Machine-learning estimates (not simulated directly):

formula & space group & method & result \\
\hline
In0.1875Al0.8125Sb/AlAs0.25Sb0.75 on InP(001) & - & ML-HSE06+SOC & predicted E_g(In₀.₁₈₇₅Al₀.₈₁₂₅Sb) 0.91 eV \\
Zn₁₆Be₈Mg₈Se₃₁S & Cm & ML-HSEsol & predicted band gap with SOC 3.10 eV \\
Ba3Sr2Mn3Fe2As6O28 & P-1 & ML-DFT (r2SCAN) & predicted band gap volume deformation potential 0.46 eV \\
CrZnNa₂F₈ & P2/m & ML-r2SCAN shifted to the HSE06 gap & birefringence Δn at long wavelengths 0.155 \\